K2S3(100) covered by RuAl(110)
functional: ML-r2SCAN+rVV10
remark: this method failed a lab check
work of separation W_sep: 2.06 J m⁻²

Cl6GaLiTh in P-31c
functional: ML-hybrid DFT (HSE06)
predicted band gap: 4.42 eV